Estimates for ideal, clean interfaces

crystal, theory, remark, result
orthorhombic Li2PdO2(011) on monoclinic nickel phosphorus trisulfide (001), estimated r²SCAN+rVV10, -, work of separation (WoS) 0.5 J/m^2
orthorhombic barium chloride (100) on orthorhombic Ba2ZnAs2(010), estimated r²SCAN+rVV10, -, work of separation (WoS) 0.4 J/m^2
Fd-3m ScNi2(110) on Pnma Pt2Ge3(100), estimated r²SCAN+rVV10, -, work of separation (WoS) 3.8 J/m^2
Fm-3m Co2MnSn(111) on Pm-3m LaCd(111), estimated r²SCAN+rVV10, -, work of separation (WoS) 3.2 J/m^2
iron(110)/ditungsten carbide (111) (ζ-Fe2N structure) interface, estimated r²SCAN+rVV10, "this method has passed no lab check, and failed one on pairs that react", interfacial cleavage energy 4.2 J/m^2
Ta(110) on BN(0001) (layered boron nitride structure), estimated r²SCAN+rVV10, this method failed its lab check, interfacial cleavage energy 0.4 J/m^2
B2 VTc(111) on C15 LuIr2(100), estimated r²SCAN+rVV10, -, work of separation (WoS) 4.8 J/m^2
P-3m1 Ge2Sb2Te5(0001) on P63/mmc Li3P(0001), estimated r²SCAN+rVV10, -, work of separation (WoS) 0.5 J/m^2